According to ML-HSE06 hybrid DFT, MgO9Zr4 (C2/m, monoclinic) has an electronic permittivity of 4.2. According to ML-r2SCAN and r2SCAN+rVV10, Zn5S4Se (P3m1) has an electronic permittivity of 5.6. According to ML-r2SCAN and r2SCAN+rVV10, GaRbS3 (P2_1/c, monoclinic) has an electronic permittivity of 3.9. According to ML-r2SCAN meta-GGA, AgAlS3Zn (C222_1, orthorhombic) has an electronic permittivity by r2SCAN of 5.4. At the ML-r2SCAN meta-GGA level, Ge3Pd2O6 (R-3c) shows an electronic permittivity of 5.3. At the ML-HSE06 hybrid DFT level, CdH2Ir6O20Se5 (P1, triclinic) shows an electronic permittivity of 4.6. At the ML-r2SCAN meta-GGA level, Li6O5 (Pmma, orthorhombic) shows an electronic permittivity of 2.7. At the ML-r2SCAN meta-GGA level, Ba2BrP7 (P2_1/m, monoclinic) shows an electronic permittivity by r2SCAN of 6.1. At the ML-HSE06 hybrid DFT level, Li2AlInTe2S2 (I-42d) shows an electronic permittivity of 5.3. According to ML-HSE06 hybrid DFT, Cr2Lu5Mn5O24 (Cmce, orthorhombic) has an electronic permittivity of 5.7. At the ML-HSE06 hybrid DFT level, C7H8N2O3 (Pnma, orthorhombic) shows an electronic permittivity of 2.8. At the ML-r2SCAN and r2SCAN+rVV10 level, ZnSeO3·H2O (P21/c) shows an electronic permittivity of 3.1. According to ML-HSE06 hybrid DFT, Ba3Ga3Ge2O14Sb (P321, trigonal) has an electronic permittivity of 3.2. According to ML-HSE06 hybrid DFT, CaO4Pr2 (I4/mmm, tetragonal) has an electronic permittivity of 3.9. According to ML-HSE06 hybrid DFT, Ca15PoS16Ti (C2/c, monoclinic) has an electronic permittivity of 5.0. According to ML-r2SCAN meta-GGA, Na2O4PdRb2Sn (P-1, triclinic) has an electronic permittivity of 3.5. At the ML-r2SCAN meta-GGA level, AlBGa4P6 (P4/nnc, tetragonal) shows an electronic permittivity by r2SCAN of 9. According to ML-PBEsol+U, CuRuF6 (P-1) has an electronic permittivity of 3.6. According to ML-r2SCAN meta-GGA, C16H28N2O16S2 (P-1, triclinic) has an electronic permittivity of 2.6. At the ML-HSE06 hybrid DFT level, Ba(OH)Br (Pnma) shows an electronic permittivity of 3.0. According to ML-r2SCAN+U and HSE06, F11LaMoW (P6_3, hexagonal) has an electronic permittivity of 2.3. According to ML-r2SCAN and HSE06, AsGaMg2N4 (Pmn2_1, orthorhombic) has an electronic permittivity of 4.5. According to ML-HSE06 hybrid DFT, Br6PbPu (C2/m, monoclinic) has an electronic permittivity of 4.5. According to ML-r2SCAN+rVV10 and PBEsol+U, ordered Mg0.25Cd0.75S (P-4m2, tetragonal) has an electronic permittivity of 5.3.